Surrogate-model predictions for materials that may not exist:

Al12O17 (Cmcm), (110) surface / ML-r2SCAN / E_vac − E_VBM: 4.79 eV
CdMg2S4Zn (I-42m), (112) surface / ML-r2SCAN+D4 / E_vac − E_VBM: 6.42 eV